Estimates, from a fitted model

# ML-estimated thermal conductivity [W/(cm K)]; ML-estimated bulk modulus [gigapascals]; ML-estimated hardness H [GPa]; ML-estimated modulus of rigidity [GPa]; ML-estimated volume per atom [Å³]
Sc$_{0.4}$Yb$_{1.6}$Si$_2$O$_7$ (#12) = 0.0397 150 10.8 69 12.33
HgS$_4$Br$_3$N$_3$ = 0.0109 13 0.79 6.4 24.3
In7V3GeTe15 = 0.0076 29 1.78 14.9 31.1
CsBa3Zr3F19 = 0.0125 33 2.39 17.5 15.84
Ca$_{1.004}$Mn$_{0.003}$Al$_{0.011}$Zn$_{0.2946}$Co$_{0.6874}$C$_2$O$_6$ = 0.0322 100 4.09 41.4 10.73
GaSiTe$_3$ = 0.0106 33 1.66 15.7 29.6
Ta$_5$Sn$_4$ = 0.067 150 5.6 73 19.78
CeSbS$_2$O = 0.0091 68 2.63 29.6 21.3
Al$_{0.43}$Ga$_{0.57}$N = 0.374 200 16.7 122 11.00
TmBr$_3$ (#176) = 0.0125 17 0.66 8.4 34.1
BeAl$_{1.99}$Cr$_{0.01}$O$_4$ = 0.312 250 17.8 162 8.13
Ga$_2$BiTe$_4$ (#126) = 0.0089 24 1.51 17.2 31.8
TbSeS = 0.0187 76 3.25 39.7 22.1
SiMn$_8$Sn$_3$ = 0.054 72 4.28 46.1 15.52
B2TeO5 (Pnnm) = 0.0383 52 6.9 39.9 11.59
Y4Sr3Pb3S9F6 = 0.0135 63 2.38 34.7 20.7
TbSc3S6 = 0.0187 80 3.71 40.5 20.6
Ca$_4$Nd$_3$GdO$_{10}$ = 0.0139 120 7.0 62 14.95
Ho$_2$Si$_2$S$_7$ = 0.0161 53 3.26 25.5 22.4
WSe$_{0.02}$S$_{1.98}$ = 0.99 58 6.8 42.4 17.80
KDyC$_2$O$_{5.7}$S$_{0.3}$ = 0.0167 57 3.09 24.8 13.56
SrWF6 (R-3) = 0.0177 32 3.18 16.6 15.97
Sr$_4$GdB$_3$O$_{10}$ = 0.0153 90 5.8 40.1 13.62
Ga0.958In0.0394Se0.2526O0.75 = 0.052 75 4.57 33.1 17.20
P$_2$H$_8$S$_2$O$_7$ = 0.0143 17 0.99 9.2 11.39
Rb2ZrTeO6 = 0.054 140 8.0 93 13.83
Mn$_{16}$Nb$_6$Ge$_7$ = 0.073 140 9.0 86 14.02
Cs$_3$I$_2$ = 0.0067 10 0.369 4.91 54.1
K$_3$NbS$_4$ (#217) = 0.0122 20 1.00 8.3 28.9
Rb$_2$TeBr$_{2.7}$Cl$_{3.3}$ = 0.00478 16 0.76 7.5 32.2
BrCl = 0.0124 7.5 0.459 4.62 30.6
YbPd$_2$I$_4$Cl$_3$ = 0.0095 16 1.26 7.3 32.0